Machine-learning estimates, not calculations

surrogate HSE predicts that O on Si's site next to interstitial Mn in diamond cubic Si in Fd-3m (remark: shallow levels aren't counted) has a transition level above valence band (0/-1) of 1.1 eV. estimated HSE predicts that diffusion of interstitial vanadium in Y$_3$Al$_5$O$_{12}$ in Ia$\bar{3}$d (garnet, 2+ charge state) has a migration barrier of 1.16 eV. estimated r²SCAN gives diffusion of the $\mathrm{As_{Ni}}$-$\mathrm{V_{Ni}}$ complex in NiSi$_2$ in Fm$\bar{3}$m (fluorite-type) a migration barrier of 3.06 eV. ML-predicted HSE predicts that a Se-for-P substitution paired with a Se-for-P substitution in zincblende GaP has a binding energy (positive if they attract) (between neutral defects) of -0.36 eV. estimated HSE gives a Be-for-Al substitution paired with a F-for-O substitution in corundum (Al$_2$O$_3$) a binding energy (positive if they attract) (Be_Al(-1) + F_O(+1) → Be_Al–F_O(0)) of 1.02 eV. ML-predicted r²SCAN gives diffusion of interstitial Si in SnO in P4/nmm (tetragonal, neutral charge state) a migration barrier of 0.9 eV. ML-predicted HSE predicts that a Li-for-Hf substitution paired with a Hf vacancy in ferroelectric orthorhombic HfO$_2$ has a binding energy (positive if they attract) (Li_Hf(-3) + v_Hf(-4) → Li_Hf–v_Hf(-7)) of -1.31 eV. ML-predicted HSE predicts that a Cd-for-Ga substitution paired with a Ga vacancy in monoclinic Ga$_2$O$_3$ has a binding energy (positive if they attract) (Cd_Ga(-1) + v_Ga(-3) → Cd_Ga–v_Ga(-4)) of -0.83 eV. estimated HSE gives a Sr-for-Hf substitution paired with interstitial K in HfZrO$_4$ in Pc (chemically ordered alloy) (remark: shallow levels aren't counted) a transition level above valence band (+1/-1) of 1.11 eV. surrogate HSE gives diffusion of interstitial Zr in ZnSe in F$\bar{4}$3m (zinc-blende, 1+ charge state) a migration barrier of 1.44 eV. ML-predicted HSE predicts that a C-for-Si substitution paired with a Sc-for-Si substitution in β-Si$_3$N$_4$ has a binding energy (positive if they attract) (Fermi level at mid-gap) of 0.57 eV. surrogate HSE gives a Sn-for-Y substitution paired with interstitial Li in cubic Y$_2$O$_3$ a binding energy (positive if they attract) (Sn_Y(-1) + Li_i(+1) → Sn_Y–Li_i(0)) of 0.6 eV. ML-r²SCAN gives diffusion of the $\mathrm{Sc_{Ta}}$-$\mathrm{V_{Ta}}$ complex in Ta in Im$\bar{3}$m (bcc) a migration barrier of 0.86 eV. surrogate HSE gives Mo on Al's site next to Ti on Al's site in wurtzite AlN in P63mc (remark: shallow levels aren't counted) a transition level below conduction band (+2/+1) of 2.94 eV. ML-predicted HSE predicts that an Ag substitutional paired with interstitial Fe in C in Fd$\bar{3}$m (remark: shallow levels aren't counted) has a transition level below conduction band (0/-1) of 2.86 eV. surrogate r²SCAN gives diffusion of interstitial Sb in WS$_2$ in P6$_3$/mmc (bulk 2H, neutral charge state) a migration barrier of 0.95 eV.